The following values are all machine-learning estimates of the named functional's results, rather than calculations or measurements. Some random noise has been added.

We consider the Li–H complex (Li_i–H_Ge) in zincblende SiGe (F-43m, long-range-ordered alloy), for which the ML-estimated HSE Eb (neutral pair from neutral constituents, energy cost of separating the pair) is about 1.7 eV.
Estimated pairing energy for neutral defects (isolated defects minus complex) for a Mo substitutional paired with F at an interstitial site in diamond-cubic Ge (ML-estimated HSE): about 1.44 eV.
The predicted incremental binding energy (separate cluster and interstitial minus the combined complex, all neutral) for a single Fe interstitial trapped by a complex of one vacancy and two P on adjoining lattice sites in diamond-cubic germanium, using ML-estimated HSE, is about 4.3 eV.
Entry for interstitial Cu next to interstitial W in zinc-blende SiGe (F-43m, an ordered alloy): ML-estimated HSE E$_{bind}$ for neutral defects (isolated defects minus complex) = 0.7 eV.
As for a monovacancy with one In substituted in its first shell in silicon (Si) after capturing F at an interstitial site, the capture energy (drop in energy on adding one neutral interstitial to the neutral cluster) with ML-estimated HSE comes out at about 2.74 eV.
The ML-estimated HSE data give the pairing energy (positive = bound) for neutral defects for tin on a lattice site complexed with molybdenum on a lattice site in diamond cubic Si as 0.9 eV.
For the association energy (positive means attraction) for neutral pair from neutral constituents of Co on Si's site next to Sn on Si's site in zinc-blende SiGe (F-43m, an ordered alloy), ML-estimated HSE yields about 0.2 eV.
The ML-estimated HSE result for the pairing energy (> 0 is attractive) for neutral pair from neutral constituents of the chromium-rhenium pair (Cr_Ge–Re_Si) in zinc-blende Si0.5Ge0.5 (#216, an ordered alloy) is 1.75 eV.
Note that the ML-estimated HSE trapping energy (energy released when the neutral cluster binds one more neutral interstitial) for a monovacancy with one P substituted in its first shell in diamond-cubic germanium after capturing interstitial Mo is 3.4 eV.
Method: ML-estimated HSE; property: pairing energy for neutral defects (energy cost of separating the pair); structure: the Re_Si–Nb_Si center in Si; value: about 2.34 eV.
The Eb (positive means attraction) for neutral pair from neutral constituents obtained with ML-estimated HSE for hydrogen in an interstitial position complexed with tin on the silicon site in zinc-blende SiGe (F-43m, No. 216, long-range-ordered alloy) is -0.32 eV.
